Surrogate-model predictions

When a nearest-neighbor Li$_{\mathrm{i}}$–Cu$_{\mathrm{i}}$ pair in monoclinic hafnia (space group P2$_1$/c, No. 14) is calculated with surrogate HSE (remark: shallow levels aren't counted), the charge-state transition level (0/2-) referenced to the VBM is 5.6 eV. When a nearest-neighbor W$_{\mathrm{B}}$–Ga$_{\mathrm{N}}$ pair in hexagonal boron nitride is calculated with ML-predicted HSE (remark: shallow levels aren't counted), the charge-state transition level (+/0) referenced to the VBM is 3.19 eV. We ran estimated HSE on a nearest-neighbor Nb$_{\mathrm{Al}}$–Fe$_{\mathrm{Al}}$ pair in wurtzite aluminum nitride (space group P6$_3$mc, No. 186) (remark: shallow levels aren't counted) and found that its charge-state transition level (-/2-) referenced to the VBM is 5.53 eV. When P on N's site next to Se on N's site in β-Si3N4 (space group P63/m) is calculated with estimated HSE (remark: shallow levels aren't counted), the charge-state transition level (+/-) referenced to the VBM is 4.42 eV. When a nearest-neighbor Y$_{\mathrm{Mg}}$–B$_{\mathrm{Mg}}$ pair in B1 magnesia is calculated with surrogate HSE (remark: shallow levels aren't counted), the charge-state transition level (0/-) referenced to the VBM is 5.97 eV. We ran surrogate HSE on a nearest-neighbor Mn$_{\mathrm{i}}$–Cl$_{\mathrm{Si}}$ pair in 4H-silicon carbide (remark: shallow levels aren't counted) and found that its charge-state transition level (0/-) referenced to the VBM is 2.49 eV. When Sr on Zr's site next to interstitial Mn in monoclinic ZrO2 (space group P21/c) is calculated with estimated HSE (remark: shallow levels aren't counted), the charge-state transition level (0/-) referenced to the VBM is 3.16 eV. We ran estimated HSE on Br on O's site next to Ta on Ti's site in anatase TiO2 (space group I41/amd) (remark: shallow levels aren't counted) and found that its charge-state transition level (4+/2+) referenced to the VBM is 0.94 eV. We ran surrogate HSE on a nearest-neighbor Cu$_{\mathrm{i}}$–Hf$_{\mathrm{In}}$ pair in bixbyite indium(III) oxide (space group Ia$\bar{3}$, No. 206) (remark: shallow levels aren't counted) and found that its charge-state transition level (3+/2+) referenced to the VBM is 1.02 eV. When a nearest-neighbor Si$_{\mathrm{i}}$–C$_{\mathrm{Si}}$ pair in silicon-I is calculated with ML-predicted HSE (remark: shallow levels aren't counted), the charge-state transition level (0/-) referenced to the VBM is 1.02 eV. When a nearest-neighbor W$_{\mathrm{Zr}}$–Nb$_{\mathrm{Zr}}$ pair in ZrSiO$_4$ (zirconium orthosilicate) (space group I4$_1$/amd, No. 141) is calculated with estimated HSE (remark: shallow levels aren't counted), the charge-state transition level (0/-) referenced to the VBM is 5.39 eV. We ran ML-estimated HSE on a nearest-neighbor Mo$_{\mathrm{Ga}}$–B$_{\mathrm{Ga}}$ pair in monoclinic gallium(III) oxide (remark: shallow levels aren't counted) and found that its charge-state transition level (2+/+) referenced to the VBM is 2.12 eV. We ran surrogate HSE on Na on W's site next to Nb on W's site in 2H-WSe2 (space group P63/mmc) (remark: shallow levels aren't counted) and found that its charge-state transition level (+/0) referenced to the VBM is 0.06 eV. We ran estimated HSE on a nearest-neighbor O$_{\mathrm{i}}$–O$_{\mathrm{Si}}$ pair in alpha-quartz silicon dioxide (space group P3$_2$21, No. 154) (remark: shallow levels aren't counted) and found that its charge-state transition level (2-/3-) referenced to the VBM is 7.7 eV. When a nearest-neighbor Ge$_{\mathrm{Si}}$–B$_{\mathrm{Si}}$ pair in hafnon (hafnium orthosilicate) is calculated with ML-HSE (remark: shallow levels aren't counted), the charge-state transition level (-/3-) referenced to the VBM is 6.13 eV. When a nearest-neighbor Cl$_{\mathrm{i}}$–Mo$_{\mathrm{Ca}}$ pair in fluorite calcium fluoride is calculated with ML-HSE (remark: shallow levels aren't counted), the charge-state transition level (0/-) referenced to the VBM is 6.76 eV.